Output of a DFT surrogate (not simulated directly).

When RbLaS2 (space group R-3m) is calculated with ML-r²SCAN+rVV10, the effective mass of conduction electrons within the a–b plane is 0.62 m₀.
We ran ML-DFT (r2SCAN) on Cd2NbSbO7 (space group Imma) and found that its energy separation to the next conduction band is 1.69 eV.
We ran ML-DFT (r2SCAN) on Bi3O4F (space group C2/c) and found that its lattice contribution to the permittivity ε_latt is 20.7.
When CoBiO2F2 (space group C2/c) is calculated with ML-r²SCAN+U, the band gap pressure coefficient is -1 meV/GPa.
We ran ML-r²SCAN shifted to the HSE06 gap on Na2HfF6 (space group P321) and found that its refractive index at 589 nm is 1.44.
When Sr2AgPd3Ge4 (space group P-4m2) is calculated with ML-DFT (r2SCAN), the reflectance at 633 nm is 70.8 %.
When V6AlAs (space group Pm-3) is calculated with ML-DFT (r2SCAN), the longitudinal sound velocity vL is 6.65 km s⁻¹.
We ran ML-DFT (r2SCAN) on Sr2LaAl3Ag3 (space group Fmm2) and found that its imaginary dielectric function ε2 (interband only) at 1.25 eV is 26.0.